1. monolayer arsenene on Ni(111): ML-r2SCAN+rVV10 with HSE06 band edges (remark: this method failed a lab check) φBn 0.86 eV
2. ZrS₃ monolayer/VS₂: ML-r2SCAN+rVV10 with HSE06 band edges (remark: this method failed a lab check) φBn 0.95 eV
3. arsenene monolayer/Mo(111): ML-r2SCAN+rVV10 with HSE06 band edges (remark: this method failed a lab check) φBn 1.10 eV
4. monolayer HfS2 on Cd(10-10): ML-r2SCAN+rVV10 with HSE06 band edges (remark: this method failed a lab check) φBn 0.25 eV